crystal  theory  interfacial energy γ [J/m^2]
LaRh2/ZnO (0001) interface  ML-r2SCAN  -2.87